Estimates from a network trained on simulations for real and hypothetical materials

Calculations on Cu3VTe2S2 (space group Cmm2) with ML-DFT-r2SCAN yield an elastic constant (C44) of 24.3 GPa.
Calculations on LiZn2Ge (space group Fm-3m) with ML-DFT-r2SCAN yield an elastic constant (C44) of 33.8 GPa.
Calculations on LaCu3Ge2 (space group Cmmm) with ML-DFT-r2SCAN yield an elastic constant (C44) of 58.1 GPa.
With ML-r2SCAN and PBEsol+U, we obtain for RbSbS2 (space group P-1) an elastic constant (C44) of 12.3 GPa.
With ML-DFT-r2SCAN, we obtain for Hf5Cu4Ga (space group P4/mmm) an elastic constant (C44) of 63.0 GPa.
With ML-DFT-r2SCAN, we obtain for Th2ScP2ON (space group R3m) an elastic constant (C44) of 65.7 GPa.
Calculations on Ca4ZnIn3IrPd4 (space group C2/m) with ML-DFT-r2SCAN yield an elastic constant (C44) of 32.1 GPa.
With ML-r2SCAN+rVV10, we obtain for Ca3Cu2Sb4 (space group C2/m) an elastic constant (C44) of 19.5 GPa.
Calculations on BaYSn (space group I4/mmm) with ML-r2SCAN+rVV10 yield an elastic constant (C44) of 16.3 GPa.
Calculations on Sr2Pd2Sn (space group Immm) with ML-DFT-r2SCAN yield an elastic constant (C44) of 17.9 GPa.
With ML-DFT-r2SCAN, we obtain for Fe6RuIr (space group P4/mmm) an elastic constant (C44) of 122.5 GPa.
Calculations on Cu2Pt2Ge (space group P-3m1) with ML-DFT-r2SCAN yield an elastic constant (C44) of 38.3 GPa.